cubic Laves phase MgCu$_{2}$(111) on top of orthorhombic strontium pyrotantalate (010) by ML-r²SCAN+rVV10 with HSE06 band edges (remark: this method failed a lab check) -> electron barrier 0.0 eV
Pm-3m PrB6(111) on Fm-3m K2Te(110), fit 2 by ML-r²SCAN+rVV10 with HSE06 band edges (remark: this method failed a lab check; 4f levels left out) -> electron barrier 0.9 eV
orthorhombic nickel germanide (001) on top of orthorhombic NdRhO$_{3}$(100) by ML-r²SCAN+rVV10 with HSE06 band edges (remark: this method failed a lab check; 4f levels left out) -> electron barrier 0.9 eV
cubic lanthanum tristannide (111) on top of rhombohedral zinc metastannate (11$\bar{2}$0) by ML-r²SCAN+rVV10 with HSE06 band edges (remark: this method failed a lab check) -> electron barrier -0.1 eV
cubic Pd$_{16}$S$_{7}$(110) on top of hexagonal cadmium selenide (10$\bar{1}$0), coincidence cell 4 by ML-r²SCAN+rVV10 with HSE06 band edges (remark: this method failed a lab check) -> electron barrier 0.3 eV
MgCu2-type NdPt$_{2}$(100) on top of hexagonal gallium nitride (10$\bar{1}$0) by ML-r²SCAN+rVV10 with HSE06 band edges (remark: this method failed a lab check; 4f levels left out) -> electron barrier 1.4 eV
tetragonal CuMnAs(001) on top of rhombohedral KLaO$_{2}$(10$\bar{1}$4) by ML-r²SCAN+rVV10 with HSE06 band edges (remark: this method failed a lab check) -> electron barrier 1.9 eV
body-centered cubic niobium(110) on top of triclinic In$_{4}$Sn$_{3}$O$_{12}$(001) by ML-r²SCAN+rVV10 with HSE06 band edges (remark: this method failed a lab check) -> electron barrier -0.7 eV
cubic YMg(100) on top of tetragonal Ba$_{2}$ZrO$_{4}$(001) by ML-r²SCAN+rVV10 with HSE06 band edges (remark: this method failed a lab check) -> electron barrier 0.2 eV
CsCl-type YAg(110) on top of anti-K2NiF4-type Ca$_{4}$P$_{2}$O(001) by ML-r²SCAN+rVV10 with HSE06 band edges (remark: this method failed a lab check) -> electron barrier 0.2 eV
FeSi-type PdGa(100) on top of hexagonal CaIn$_{2}$P$_{2}$(0001) by ML-r²SCAN+rVV10 with HSE06 band edges (remark: this method failed a lab check) -> electron barrier 1.2 eV
I41md NbP(103) on R-3 MgPSe3(0001), fit 2 by ML-r²SCAN+rVV10 with HSE06 band edges (remark: this method failed a lab check) -> electron barrier 1.3 eV
P-31m Ta2N(0001) on R-3c Ga2O3(0001) by ML-r²SCAN+rVV10 with HSE06 band edges (remark: this method failed a lab check) -> electron barrier 0.4 eV
tetragonal Sr$_{2}$Nb$_{5}$O$_{9}$(001) on top of cubic VFeSb(110) by ML-r²SCAN+rVV10 with HSE06 band edges (remark: this method failed a lab check) -> electron barrier 0.6 eV
cubic LaRu$_{2}$(110) on top of polar orthorhombic zirconia(110), coincidence cell 2 by ML-r²SCAN+rVV10 with HSE06 band edges (remark: this method failed a lab check) -> electron barrier 1.5 eV
body-centered cubic potassium(100) on top of orthorhombic Ba$_{2}$ZnAs$_{2}$(010) by ML-r²SCAN+rVV10 with HSE06 band edges (remark: this method failed a lab check) -> electron barrier 0.1 eV
hexagonal Nb$_{2}$AlC(10$\bar{1}$0) on top of monoclinic strontium metasilicate (11$\bar{1}$) by ML-r²SCAN+rVV10 with HSE06 band edges (remark: this method failed a lab check) -> electron barrier 1.4 eV
orthorhombic cobalt monoboride (110) on top of rhombohedral indium fluoride (01$\bar{1}$2), coincidence cell 2 by ML-r²SCAN+rVV10 with HSE06 band edges (remark: this method failed a lab check) -> electron barrier 1.1 eV
Pm-3m LaZn(100) on Fd-3m CoCr2O4(111) by ML-r²SCAN+rVV10 with HSE06 band edges (remark: this method failed a lab check) -> electron barrier 1.4 eV
cubic zirconium nitride (100) on top of hexagonal lead iodide (0001) by ML-r²SCAN+rVV10 with HSE06 band edges (remark: this method failed a lab check) -> electron barrier -0.2 eV
R-3m PtCoO2(0001) on P-31m CdAs2O6(10-11), fit 3 by ML-r²SCAN+rVV10 with HSE06 band edges (remark: this method failed a lab check) -> electron barrier 0.9 eV
Pnma Co2Si(101) on P21/m ZrSe3(001) by ML-r²SCAN+rVV10 with HSE06 band edges (remark: this method failed a lab check) -> electron barrier 0.1 eV
Fm-3m ThSe(100) on Pbcn MgTe2O5(010) by ML-r²SCAN+rVV10 with HSE06 band edges (remark: this method failed a lab check) -> electron barrier 1.2 eV
trigonal Ti$_{3}$O(0001) on top of cubic cadmium selenide (111)A, coincidence cell 3 by ML-r²SCAN+rVV10 with HSE06 band edges (remark: this method failed a lab check) -> electron barrier -0.3 eV